Li₃InF₆ (space group P3m1, No. 156) by ML-r2SCAN meta-GGA => hole eff. mass 10.6 mₑ
AcTaON2 (space group P1) by ML-r2SCAN meta-GGA => hole eff. mass 1.17 mₑ
Zn₀.₄₃₇₅Mg₀.₅₆₂₅S₀.₆₈₇₅Te₀.₃₁₂₅–InAs₀.₂₅P₀.₇₅ heterointerface grown on InP(110) by ML-HSE06 + SOC (remark: this method failed a lab check) => valence band step from the second layer to the first layer -0.55 eV
La₂₁O₂₄N₅ (space group P312, No. 149) by ML-HSE06 hybrid DFT => estimated band gap 2.80 eV
Tl9ScTe6 (space group I4/m) by ML-r²SCAN+rVV10 => shear modulus G 14.3 GPa
Co₀.₇₇P₀.₁₅Mo₀.₀₈ metallic glass by ML-r2SCAN meta-GGA (remark: a learned potential made the glass; the modulus is about 15% above a fully relaxed glass's) => Young's modulus 165 GPa
bilayer of CaPSe₃ by ML-r²SCAN+rVV10 (remark: this method failed a lab check) => work of adhesion (Wad) 0.215 J m⁻²
Tl₂Mg₃Te₆ (space group C2/m, No. 12), (311̄) facet by ML-r2SCAN meta-GGA => work function φ 4.93 eV
Ni₃B/ZnTe(001) metal-semiconductor junction by ML-r²SCAN with HSE06 band edges (remark: this method failed a lab check) => Schottky barrier Φn 1.33 eV
largely disordered Au₃Cr on an amorphous ZrO₂ substrate by ML-r2SCAN meta-GGA (remark: a learned potential made the glass) => unrelaxed work of separation 1.36 J m⁻²
a-Hf₀.₈₄N₀.₁₆ (ρ = 2.263 g/cm³) by ML-r²SCAN+rVV10 (remark: a learned potential made the glass) => energy of formation -0.40 eV per atom
MoCuAl₂ (space group P4/mmm, No. 123), (103) facet by ML-r2SCAN meta-GGA => γ_surf 2.07 J m⁻²
Ge0.875Sn0.125/GaAs on GaAs(110) by ML-HSE06 + SOC (remark: this method failed a lab check) => conduction band step from the first layer to the second layer 0.21 eV
BeGeAsP (space group Cc, No. 9), zinc substituting for germanium (Zn_Ge) by an ML model of the study of a defect (r²SCAN, against HSE06's band edges) (remark: further charges may be stable) => defect formation energy E_f (EF at midgap, most favorable chemical potentials) 0.63 eV
Bi₂Te₃ (bismuth telluride) (space group R3̄m, No. 166), tin substituting for bismuth (Sn_Bi), in the growth that favours it most by ML-r²SCAN+rVV10 with HSE06 band edges (remark: further charges may be stable) => defect formation energy with EF halfway between the VBM and CBM 0.08 eV
Sr₇Sn(AlO₃)₆ (space group R3̄, No. 148), at 300 K by ML-r2SCAN meta-GGA => lattice thermal conductivity κl in the absence of isotopic disorder 1.44 W/(m K)